# Values estimated by a neural network

Compound; Space group; System; Theory; Defect formation enthalpy ΔHf [eV]
SrTi5O11; No. 14; neutral Ti vacancy defect (VTi), titanium chemical potential at its upper limit; ML-r²SCAN; 13.03
Mg2SnSiN4; No. 31; neutral N vacancy defect (VN), nitrogen chemical potential at its upper limit; ML-r²SCAN; 3.18